compound; method; remark; work of separation [J/m²]
Fm-3m Ag(100) on P4/nmm BaHfN2(001), fit 2; ML-r²SCAN+rVV10; this method failed a lab check; 0.8
P-3m1 PtSe2(0001) on R-3m MgCN2(01-12); ML-r²SCAN+rVV10; this method failed a lab check; 0.3
ZnP2(001)/InSb(110) interface; ML-r²SCAN+rVV10; this method failed a lab check; 0.5
P4/mbm YB4(100) on Cmcm SrSn(001), fit 3; ML-r²SCAN+rVV10; this method failed a lab check; 1.9
Pca21 CoAsS(010) on C2/c Bi2Se3O10(100); ML-r²SCAN+rVV10; this method failed a lab check; 0.5
cubic BN(110)/Ba2HfS4(001) interface; ML-r²SCAN+rVV10; this method failed a lab check; 0.6
InGaP2(100) [zincblende (110)]/SnSb2Te4(0001) interface; ML-r²SCAN+rVV10; this method failed a lab check; 0.3
BAs(110)/CaSiF6(10-10) [R-3m] interface; ML-r²SCAN+rVV10; this method failed a lab check; 0.2